{"formula": "C7H7CaNO6", "sg": "C2/c", "xc": "ML-r2SCAN+rVV10", "bulk modulus [GPa]": 23}
{"formula": "C3H3MnNaO6", "sg": "P213", "xc": "ML-r2SCAN+U", "bulk modulus [GPa]": 22}
{"formula": "AlCuNi2O4", "sg": "P2/m", "xc": "ML-r²SCAN", "bulk modulus [GPa]": 184}
{"formula": "Mg4CoTaO8", "sg": "Cmmm", "xc": "ML-r2SCAN+U", "bulk modulus [GPa]": 162}
{"formula": "ytterbium dialuminide", "sg": "Imma", "xc": "ML-r²SCAN", "bulk modulus [GPa]": 63}
{"formula": "Mg6Ag2Ir4Pd7Pt2", "sg": "Pmm2", "xc": "ML-r²SCAN", "bulk modulus [GPa]": 162}
{"formula": "Sn6In3Sc2Y", "sg": "C2/m", "xc": "ML-r2SCAN+rVV10", "bulk modulus [GPa]": 61}
{"formula": "Bi2Te", "sg": "Cmcm", "xc": "ML-r2SCAN+rVV10", "bulk modulus [GPa]": 42}
{"formula": "TiGa2Ba3O8", "sg": "P-3m1", "xc": "ML-r²SCAN", "bulk modulus [GPa]": 111}
{"formula": "Al3ZnIr4Sr2", "sg": "P-4m2", "xc": "ML-r²SCAN", "bulk modulus [GPa]": 120}
{"formula": "Co7Hf4Si6", "sg": "Im-3m", "xc": "ML-r²SCAN", "bulk modulus [GPa]": 200}
{"formula": "Ti4P", "sg": "Pm-3m", "xc": "ML-r²SCAN", "bulk modulus [GPa]": 136}
{"formula": "Zn5Rh3", "sg": "Cmmm", "xc": "ML-r²SCAN", "bulk modulus [GPa]": 170}
{"formula": "Ba3Mg3Ge4Bi4As4", "sg": "P1", "xc": "ML-r2SCAN+rVV10", "bulk modulus [GPa]": 38}
{"formula": "NaSnSe", "sg": "I4/mmm", "xc": "ML-r2SCAN+rVV10", "bulk modulus [GPa]": 35}
{"formula": "CaZn3O4", "sg": "Cmmm", "xc": "ML-r²SCAN", "bulk modulus [GPa]": 162}
{"formula": "Ca5Ir4Cu", "sg": "P4/mmm", "xc": "ML-r²SCAN", "bulk modulus [GPa]": 76}
{"formula": "Si12NiGe3", "sg": "Pm-3m", "xc": "ML-r²SCAN", "bulk modulus [GPa]": 91}
{"formula": "MnRhCa4", "sg": "P2/m", "xc": "ML-r2SCAN+rVV10", "bulk modulus [GPa]": 27}
{"formula": "Ta4MnO12", "sg": "P21", "xc": "ML-r2SCAN+U", "bulk modulus [GPa]": 120}
{"formula": "Ga4CoLa", "sg": "Cmcm", "xc": "ML-r²SCAN", "bulk modulus [GPa]": 86}
{"formula": "Co5NdS", "sg": "P4/mmm", "xc": "ML-r²SCAN", "bulk modulus [GPa]": 125}
{"formula": "PtP4", "sg": "Ccce", "xc": "ML-r²SCAN", "bulk modulus [GPa]": 121}
{"formula": "FeDy2B4", "sg": "Ibam", "xc": "ML-r²SCAN", "bulk modulus [GPa]": 143}
{"formula": "RbNdTe2", "sg": "R-3m", "xc": "ML-r2SCAN+rVV10", "bulk modulus [GPa]": 30}
{"formula": "Sc4AsSe3", "sg": "Cmmm", "xc": "ML-r²SCAN", "bulk modulus [GPa]": 86}
{"formula": "AgLa5O8", "sg": "I-4", "xc": "ML-r2SCAN+rVV10", "bulk modulus [GPa]": 105}
{"formula": "V4GdKO12", "sg": "C2/c", "xc": "ML-r²SCAN", "bulk modulus [GPa]": 38}
{"formula": "LuAuSb", "sg": "F-43m", "xc": "ML-r²SCAN", "bulk modulus [GPa]": 90}
{"formula": "ordered Al0.5Ga0.5NiPd2", "sg": "Fmmm", "xc": "ML-r²SCAN", "bulk modulus [GPa]": 181}
{"formula": "Co4V4Ge7", "sg": "I4/mmm", "xc": "ML-r²SCAN", "bulk modulus [GPa]": 167}
{"formula": "Ir24Mo3Cr3V2", "sg": "Pm-3m", "xc": "ML-r²SCAN", "bulk modulus [GPa]": 323}